formula, symmetry, case, method, remark, result
Al0.5625Ga0.4375As0.875Sb0.125/In0.625Al0.375P on GaAs(001), -, -, ML-HSE06 + SOC, this method failed a lab check, ΔEv (Al0.5625Ga0.4375As0.875Sb0.125 relative to In0.625Al0.375P) 0.58 eV
monoclinic NbAgBaS4, No. 11, "S monovacancy (V_{S}), under the most favorable growth conditions for the defect", ML-r2SCAN+rVV10 with HSE06 band edges, further charges may be stable, defect formation energy E^f for a mid-gap Fermi level 2.78 eV
a-La0.39Si0.36Ta0.25O1.93, -, -, ML-r²SCAN, a learned potential made the glass, per-atom formation energy -3.28 eV atom⁻¹
Ru2P on a β-Ga2O3(100) substrate, -, -, ML-r²SCAN, -, interfacial energy 1.72 J m-2
ZrNb2, C2/m, -, ML-r²SCAN, -, plasma energy ħω_p 4.66 eV
LiAg5Br6, C2/m, -, ML-r²SCAN, -, CBM effective mass 0.252 m₀
Sr2Pd3Mn, R-3m, (11-23) surface, ML-r²SCAN, -, WF 2.83 eV
"junction between BiAl0.5Sc0.5O3 and PbZrO3, strained to KTa0.5Sb0.5O3 (001)", -, -, an ML model of a dielectric-dependent hybrid + SOC, this method failed a lab check, ΔEv (BiAl0.5Sc0.5O3 relative to PbZrO3) -0.26 eV
orthorhombic AgBaP3O9, No. 19, "Pd substituting for Ag (Pd_{Ag}), under the most favorable growth conditions for the defect", ML-r2SCAN with HSE06 band edges, further charges may be stable, defect formation energy E^f for a mid-gap Fermi level 1.32 eV
R-3m CaCN2(01-12) on P42/nmc ZrO2(100), -, -, ML-r2SCAN+rVV10 with HSE06 band edges, -, ΔEv (CaCN2 relative to ZrO2) 1.34 eV
a-Ga0.4Zn0.3Al0.3O1.35, -, -, ML-r²SCAN, a learned potential made the glass, static relative permittivity εr 10.6
a-Ga0.54Al0.41Mg0.05O1.48, -, -, ML-r²SCAN, a learned potential made the glass, per-atom formation energy -2.63 eV atom⁻¹
hexagonal Sc10Ba15Ge6O16, No. 193, "O_{i} diffusion, path: the easiest", ML-r2SCAN on a learned potential's paths, -, E_mig 1.09 eV
Ag3SbS4, Pmn21, interstitial H, "an ML model of the study of a defect (r2SCAN, against HSE06's band edges)", further charges may be stable, "defect formation energy E_f (EF at midgap, most favorable chemical potentials) 0.96 eV"
Ta2Ni on an AlGaN2(0001) substrate, -, -, ML-r2SCAN with HSE06 band edges, this method failed a lab check, electron barrier height 1.08 eV
cubic Au2Li, No. 227, (311) facet, ML-r²SCAN, -, WF 4.30 eV
"amorphous silicon aluminum oxynitride (Al/(Si+Al) = 0.21, N/(N+O) = 0.44)", -, -, ML-r2SCAN+rVV10, a learned potential made the glass, energy of formation ΔEf -2.07 eV atom⁻¹
CoAl(110) on LaGaO3(120) (orthorhombic perovskite structure), -, -, ML-r2SCAN+rVV10 with HSE06 band edges, -, electron barrier height 2.23 eV
A15 Nb, -, dilute Mn dopant, ML-r²SCAN, -, dissolution energy from the elemental solute 0.07 eV
"junction between BaZr0.75Ti0.25O3 and PbTiO3, strained to Ba0.5Sr0.5Sn0.25Ge0.75O3 (001)", -, -, an ML model of a dielectric-dependent hybrid + SOC, this method failed a lab check, ΔEc (PbTiO3 relative to BaZr0.75Ti0.25O3) -0.63 eV
K2InAlTe4, I-4, -, ML-r2SCAN+rVV10, -, CBM effective mass 0.43 m₀
rhombohedral B4C, No. 166, H interstitial defect (H_{i}), ML-HSE06, further charges may be stable, donor level (+/0) above Ev 2.29 eV
a-SiO2/Ni3Sc interface, -, -, ML-r²SCAN, a learned potential made the glass, unrelaxed work of separation 1.81 J m-2
"junction between ZnCdTe (Zn fraction 0.625) and In0.4375Al0.125Ga0.4375As, strained to InAs (110)", -, -, ML-HSE06 + SOC, this method failed a lab check, ΔEc (In0.4375Al0.125Ga0.4375As relative to Zn0.625Cd0.375Te) -1.27 eV